Machine-learned estimates follow: all values approximate what the named method would give, and none is a calculation or measurement. Some random noise has been added.

Next is the nearest-neighbour configuration of the Ba_B substitutional defect and interstitial Ti in zinc-blende BAs, where surrogate HSE06 puts the binding energy (drop in energy from two distant neutral defects to one neutral pair) at 2.7 eV.
Going by surrogate r2SCAN, the segregation energy per dopant atom for the Ni2Ge/Ge(001) heterointerface hosting a substitutional Bi atom (remark: an idealized interface) should be -1.5 eV.
We consider wurtzite ZnO containing the Pt interstitial and a single Mo atom replacing Zn as nearest neighbours, for which the surrogate HSE06 binding energy (neutral pair relative to its separate neutral parts, positive if bound) is about 1.7 eV.
The predicted binding energy (neutral pair relative to its separate neutral parts, positive if bound) for Pt at a site normally held by Si with an extra Hf atom between lattice sites as its nearest neighbour in SiC (F-43m), using surrogate HSE06, is 4.2 eV.
If you need the binding energy (neutral pair relative to its separate neutral parts, positive if bound) for the nearest-neighbour pair of one F atom in place of a host Se atom and Au at a site normally held by Zn in ZnSe, surrogate HSE06 gives 2.41 eV.
The predicted interface segregation energy (lowest-energy interface site minus semiconductor bulk site) for one S atom in place of a host Si atom at the Si(111) face beneath a layer of Nb3Ga (relaxed from COD 1522559) (remark: an idealized interface), using surrogate r2SCAN, is about -2.3 eV.
For the V(110)/LaInO3(100) (orthorhombic perovskite structure) junction incorporating 0.56 ML of Cl (remark: this method failed a lab check: a work of adhesion's change between two substrates), the relaxed separation work at the surrogate r2SCAN+rVV10 level of theory is 0.9 J/m2.
